formula; space group; system; functional; remark; result
CrFe4Pt; Imma; -; ML-r2SCAN; -; plasma frequency 4.1 eV
ScAlN2(010) [Pmc2_1] [wurtzite (10-10)] on TiO2(100) [P4_2/mnm]; -; -; ML-r²SCAN+rVV10; this method failed a lab check; ideal work of separation 1.4 J m⁻²
AlFe7; I4/mmm; (1 0 0) surface plane; ML-r2SCAN; -; electron work function 4.7 eV
Y2TiO5; P-4; (120) surface, from the bulk band edges; ML-r2SCAN; -; valence band maximum below the vacuum level 6.3 eV
4H-SiC covered by a-Mg0.9Hf0.1O1.1; -; -; ML-r²SCAN with hybrid band edges; "a learned potential made the glass; this method failed a lab check"; conduction band offset (CBO, Mg0.9Hf0.1O1.1 relative to 4H-SiC) 0.0 eV
Sr3Al2O6; P21/c; -; ML-HSE06; -; predicted bandgap 5.1 eV
BaF2(110) [Fm-3m] on Cu(100) [Fm-3m], fit 2; -; -; ML-r²SCAN+rVV10; this method failed a lab check; ideal work of separation 0.6 J m⁻²
NaScTe4Zn2; I-42m; (1 1 0) surface plane; ML-r²SCAN+rVV10; -; γ_surf 0.4 J m⁻²
In; I4_1/amd; Sb at infinite dilution; ML-r2SCAN; -; solution energy E_sol (elemental solute reference) 0.3 eV
NbO6PrSr2; Fm-3m; -; ML-r2SCAN; -; ε∞ (r2SCAN) 4.2
Fm-3m LaSe(100) on Pnma SrIn2O4(001); -; -; ML-r²SCAN+rVV10 with HSE06 band edges; this method failed a lab check; Schottky barrier to the conduction band -0.3 eV
Ca2Hg3Mg3O12Sr4; R3c; (10-11) surface plane; ML-r2SCAN; -; valence band maximum below the vacuum level 4.5 eV
PRbS2Te; Immm; -; ML-r²SCAN+rVV10; -; bulk modulus K 15 GPa
As4NbRbTh2; P6_3mc; -; ML-r2SCAN; -; predicted bandgap 0.0 eV
Al0.625In0.375Sb/Al0.5Ga0.5As0.25Sb0.75 heterostructure, (001) orientation, at the in-plane lattice constant of GaAs; -; -; ML-HSE06 + spin-orbit coupling; this method failed a lab check; VBO (In0.375Al0.625Sb relative to Al0.5Ga0.5As0.25Sb0.75) 0.3 eV
Cu(Sr) alloy at 750 K; -; -; ML-r2SCAN; -; Gibbs free energy of grain boundary segregation -1.9 eV
Co3Ge3Ta4; Im-3m; -; ML-r2SCAN; -; predicted bandgap 0.0 eV
amorphous Co49La17Si20B14; -; -; ML-r2SCAN; "a learned potential made the glass; the modulus is about 15% above a fully relaxed glass's"; Young modulus 103 GPa
La6Mn3Cu12Si14Rh3; Amm2; (100) surface; ML-r2SCAN; -; γ_surf 1.4 J m⁻²
a-Ge41P25Te34; -; -; ML-r²SCAN+rVV10; a learned potential made the glass; energy of formation 0.1 eV/atom
CoC6N6H4O2 bilayer; -; -; ML-r²SCAN+rVV10; this method failed a lab check; W_sep 0.30 J m⁻²
BaGa2O4; R-3; (01-15) surface plane; ML-r²SCAN+rVV10; -; valence band maximum below the vacuum level 5.4 eV
AlHf2Pd2Sb; I-42d; Mn incorporated on the Sb sublattice; ML-r²SCAN with HSE06 band edges; further charges may be stable; transition level ε(0/−1) measured from the VBM 0.1 eV
face-centered cubic Pd; -; Ga at infinite dilution; ML-r2SCAN; -; solution energy E_sol (elemental solute reference) -2.0 eV
Ni3Sn4(001) [C2/m] on ScPd3(100) [Pm-3m], fit 2; -; -; ML-r²SCAN+rVV10; this method failed a lab check; ideal work of separation 3.0 J m⁻²
monolayer PtTe2 on As(0001); -; -; ML-r²SCAN+rVV10; -; Wad (unrelaxed) 0.3 J m⁻²
4H-SiC covered by a-Dy0.9Zr0.1O1.55; -; -; ML-r²SCAN with hybrid band edges; "a learned potential made the glass; this method failed a lab check; 4f levels left out"; conduction band offset (CBO, Dy0.9Zr0.1O1.55 relative to 4H-SiC) -0.1 eV
amorphous 94Ta2O5–6La2O3 (mol%); -; -; ML-r²SCAN+rVV10; a learned potential made the glass; energy of formation -3.1 eV/atom
Cu2MgGeTe2Se2; C2; -; ML-HSE06 + spin-orbit coupling; -; electron effective mass m* 0.15 m_0
β-Al0.75Ga1.25O3/β-Al1.5In0.25Ga0.25O3 on β-Al0.5In0.5GaO3(001); -; -; an ML model of a dielectric-dependent hybrid + spin-orbit coupling; this method failed a lab check; CBO (β-Al1.5In0.25Ga0.25O3 relative to β-Al0.75Ga1.25O3) 0.3 eV
Cd2GeS6Zn2; Cc; temperature: 300; ML-r²SCAN+rVV10; -; directionally averaged lattice thermal conductivity κl at 300 K for a monoisotopic composition (Peierls–Boltzmann equation, r2SCAN) 3 W/(m·K)
monolayer TiS3 on NiAl(110); -; -; ML-r²SCAN+rVV10 with HSE06 band edges; this method failed a lab check; Schottky barrier to the conduction band 0.1 eV